Learned estimates of DFT results

Zr₃GeO₈ (space group I4̄2m) was studied in ML-r²SCAN, where its bulk modulus equals 218 GPa.